Output of a DFT surrogate for real and hypothetical materials (not calculations)

Calculations on GeSiS (space group #2) with ML-r²SCAN+rVV10 yield an average phonon frequency ⟨ω⟩ of 252 1/cm.
With ML-DFT (r2SCAN), we obtain for Ca$_{3}$CoRu$_{2}$O$_{9}$ (space group #194) an average phonon frequency ⟨ω⟩ of 329 1/cm.
With ML-r²SCAN+rVV10, we obtain for Mn$_{2}$Ga$_{2}$Au$_{3}$BrCl$_{3}$O (space group #2) an average phonon frequency ⟨ω⟩ of 163 1/cm.
Calculations on Sb6ReO12 (space group P-1) with ML-DFT (r2SCAN) yield an average phonon frequency ⟨ω⟩ of 312 1/cm.
Calculations on Te$_{2}$SO$_{7}$ (space group #31) with ML-r²SCAN+rVV10 yield an average phonon frequency ⟨ω⟩ of 428 1/cm.
With ML-DFT (r2SCAN), we obtain for IrPd$_{2}$Bi$_{4}$ (space group #12) an average phonon frequency ⟨ω⟩ of 94 1/cm.
Calculations on SrPdF$_{4}$ (space group #70) with ML-DFT (r2SCAN) yield an average phonon frequency ⟨ω⟩ of 244 1/cm.
Calculations on bismuth(I) fluoride (BiF) (space group #11) with ML-r²SCAN+rVV10 yield an average phonon frequency ⟨ω⟩ of 147 1/cm.